Estimates, from a fitted model

Columns: ML-estimated fundamental band gap [eV]; ML-estimated enthalpy of formation [eV/atom]; ML-estimated incompressibility [GPa]; ML-estimated thermal conductivity [W/(m K)]
AgCd4Ga5Se12 1.97 -0.69 43.3 1.2
V2GaBiSe8 (I4_1/amd) 0.78 -0.57 35.9 0.9
SnCl0.02I1.98 2.48 -0.49 18.1 0.62
Ga0.02Ni2Hg0.2B1.98S5.2 1.31 -0.49 54 4.1
Cd0.92Mg0.08CO3 (R-3c) 4.87 -1.6 100 3.1
GeBi2Te3.85S0.15 0.25 -0.22 35.3 0.70
Ba2Mg(RhO3)2 1.55 -2.2 124 2.3
AsSCl 2.69 -0.46 14.4 1.6